Estimates, from a fitted model

Columns: ML-estimated ΔH_f [eV/atom]; ML-estimated room-temperature thermal conductivity [W/m·K]; ML-estimated highest optical phonon frequency [wavenumbers]; ML-estimated volume per atom V₀ [Å^3]
Cs2RuBr6: -1.23 0.56 240 33.7
Cs2LiICl2: -2.04 0.51 250 34.8
SrH2O2: -2.01 8.1 3900 11.96
Rb2PdBr4: -1.41 0.95 240 37.0
DyHO2: -2.90 3.39 2300 11.10
P6H4O2: -0.39 4.78 2100 16.02
MoRu: -0.01 47.5 190 14.47
AlPt4Cl4: -0.83 4.70 460 20.9
Li2Si [Pnma]: -0.25 8.7 490 15.68
VCoO4: -1.88 5.8 920 11.34
AgOs [Pm-3m]: 0.51 41.2 190 15.29
K2RuF6: -2.57 1.60 600 14.97
CsGaO2: -2.12 3.14 730 18.28
ZnIr3: -0.10 37.5 210 14.10
In2NiSe4: -0.56 2.41 270 24.7
NaSmTa4O12: -3.19 1.70 900 12.36
CuGa2O9V2: -2.10 2.56 970 11.72
Rb3K(MoO4)2: -2.22 1.38 920 19.44
SnCl4: -1.07 1.25 400 31.7
Sc6O5: -2.97 16.4 510 12.22
Ni3Sb2: -0.28 23.6 270 15.44
Eu4Mn15V12Pb2: -0.21 5.4 330 15.97
NaLa2ReSe6: -1.41 0.80 260 25.1
Ir2TiAl: -0.93 24.7 330 14.21
Dy2Se3: -2.10 1.48 210 25.4
InGe: 0.03 16.5 190 25.0
RhFeO3 [Pnma]: -1.33 9.8 650 10.09
Ca5As3F: -1.78 1.83 310 23.3
La5Rh2: -0.54 0.95 150 29.9
Ag3Bi: 0.03 34.3 130 19.88
Ca2PdN2: -0.79 5.8 740 15.95
ScNiAl3: -0.62 20.7 390 15.98